Learned estimates of DFT results for materials that may not exist.

Crystal  Symmetry  Functional  Surface energy [J/m²]
LiRhSn2 (110) surface  Cmme, orthorhombic  ML-DFT-PBEsol  0.8
AgHgAlGaTe3Se (010) surface  P1, triclinic  ML-DFT-r2SCAN  0.2